Rough figures, taken from calculations and perturbed at random

When the first-neighbour pair formed by substitutional Be on the Ga site and the P_N substitutional defect in wurtzite GaN is calculated with approximate HSE06 (remark: Be_Ga–P_N can rearrange into a lower defect), the binding energy of the -1 complex is 0.89 eV.

When a V_Zn vacancy next to interstitial H in InGaZnO4 [P2/m] (an ordered alloy) is calculated with approximate HSE06 (remark: the host may rearrange around v_Zn(0)), the binding energy (positive if they attract) (between neutral defects) is 3.36 eV.

We ran approximate r2SCAN on S substituting O and migrating via a O vacancy, q = +2 in monoclinic HfO2 and found that its long-range migration barrier (within the (1 0 0) plane) is 2.4 eV.

When an Al atom occupying a C site next to substitutional O on the C sublattice in diamond is calculated with approximate HSE06, the E_C − ε(-1/-2) is 0.91 eV.

When Li at a site normally held by Mg and Ti on the Mg sublattice side by side in rock-salt MgO is calculated with approximate HSE06, the thermodynamic +1/0 level above the valence band is 4.11 eV.

We ran approximate HSE06 on C on the O sublattice and the Li interstitial on neighbouring sites in β-Ga2O3 (remark: the host may rearrange around C_O–Li_i(+3); the host may rearrange around C_O–Li_i(+4)) and found that its thermodynamic +4/+3 level above the valence band is 1.73 eV.

When the F_O-N_O pair in bixbyite In2O3 is calculated with approximate HSE06 (remark: F_O–N_O(+5) may not be converged; N_O(+5) may not be converged), the complex binding energy with E_F at the host's own trapped hole's level is -1.16 eV.

We ran approximate HSE06 on W on the Hf sublattice directly beside an empty Zr lattice site in Hf0.5Zr0.5O2 in hafnia's polar orthorhombic form, with Hf and Zr in alternate (001) planes (remark: v_Zr(0) can rearrange into a lower defect; the host may rearrange around v_Zr(0); v_Zr can rearrange into a lower defect; a level of W_Hf–v_Zr may be missing) and found that its charge-neutral pair binding energy is 4.16 eV.

When the O_i defect adjacent to a single Cl atom replacing O in monoclinic ZrO2 is calculated with approximate HSE06 (remark: Cl_O–O_i(+3) has rearranged away from the named sites), the thermodynamic charge transition level (+3/+1) from the valence band is 1.32 eV.

When the nearest-neighbour pair of a vacant Ge site and a single B atom replacing Si in zinc-blende SiGe [F-43m] (an ordered alloy) is calculated with approximate HSE06 (remark: B_Si–v_Ge(-2) can rearrange into a lower defect; B_Si(-1) can rearrange into a lower defect; v_Ge(-1) can rearrange into a lower defect), the binding energy of the pair in charge state -2 is 0.59 eV.

When the 1NN complex of substitutional Ge on the Si site with Sn substituting for Si in low quartz (SiO2) is calculated with approximate HSE06, the pair binding energy at total charge -1 is -0.32 eV.

We ran approximate HSE06 on a vacancy left by a missing Si atom immediately neighbouring the Si vacancy in 4H-SiC [P63mc] (remark: v_Si–v_Si(-4) can rearrange into a lower defect; v_Si–v_Si(-4) may not be converged; v_Si can rearrange into a lower defect) and found that its binding energy (positive if they attract) (v_Si(-2) + v_Si(-2) → v_Si–v_Si(-4)) is -1.33 eV.

We ran approximate HSE06 on F on O's site next to N on O's site in θ-Al2O3 [C2/m] and found that its energy released by the reaction F_O(+1) + N_O(0) → F_O–N_O(+1) is 0.34 eV.

We ran approximate HSE06 on the F_O-N_O pair in hexagonal La2O3 [P-3m1] (remark: the host may rearrange around F_O–N_O(+5); F_O–N_O(+5) may not be converged; F_O–N_O(+3) has rearranged away from the named sites; the host may rearrange around F_O–N_O(+3)) and found that its ε(+5/+3) above the valence band maximum is 1.62 eV.

We ran approximate HSE06 on the Hf_Y-V_O pair in cubic Y2O3 [Ia-3] and found that its ε(+3/+2) − E_V is 2.93 eV.

We ran approximate HSE06 on the N_i defect next to the Y_Al substitutional defect in wurtzite AlN [P63mc] and found that its thermodynamic -1/-3 level above the valence band is 4.56 eV.

When B_int carrying total charge +1 in silicon is calculated with approximate r2SCAN, the rate-limiting migration barrier (in all three dimensions) is 1.08 eV.

When the first-neighbour pair formed by the P-on-S substitution and a single Nb atom replacing Mo in bulk 2H-MoS2 is calculated with approximate HSE06, the -1/-2 level relative to the VBM is 0.82 eV.

We ran approximate HSE06 on aluminum at a boron site next to substitutional boron on the nitrogen sublattice in h-BN and found that its binding energy associated with Al_B(0) + B_N(-2) → Al_B–B_N(-2) is 0.05 eV.

We ran approximate HSE06 on a complex of a Na atom occupying a Sr site and Nb on the Ti site in tetragonal SrTiO3 [I4/mcm] (remark: sensitive to the host's soft mode; the perfect host can distort, which the reference lacks) and found that its binding energy for all-neutral constituents is 3.14 eV.

We ran approximate HSE06 on a nearest-neighbor pair of an oxygen vacancy and a vacancy on the oxygen site in cuprite Cu2O and found that its charge-neutral pair binding energy is -0.3 eV.

When a nearest-neighbor pair of a H interstitial and C on the S site in tungstenite (WS2) [P63/mmc] is calculated with approximate HSE06, the neutral complex dissociation energy is 2.81 eV.

We ran approximate HSE06 on C on the Si site paired with a vacancy on the N site in β-Si3N4 (remark: C_Si–v_N can rearrange into a lower defect) and found that its distance of the +1/0 level below the conduction band is 2.8 eV.

When interstitial P with charge +3 in rutile SnO2 is calculated with approximate r2SCAN (remark: At the lowest form or the saddle a carrier is only weakly bound, and spreads over much of the supercell), the migration energy (along [0 0 1]) is 2.07 eV.